Neural-network predictions for possibly hypothetical materials (not calculations):

With ML-r2SCAN meta-GGA, we obtain for ordered ZrCuGe0.5Sn0.5As (P-4m2) an absorptive part of the interband relative permittivity at 1.25 eV of 25.0.

With ML-r2SCAN meta-GGA, we obtain for Y3TeRu (Pmmn) an absorptive part of the interband relative permittivity at 1.25 eV of 19.2.

With ML-r2SCAN meta-GGA, we obtain for Pd3PtIn4 (Im-3m) an absorptive part of the interband relative permittivity at 1.25 eV of 2.20.

Calculations on Cs3InO (Imma) with ML-r2SCAN meta-GGA yield an absorptive part of the interband relative permittivity at 1.25 eV of 5.68.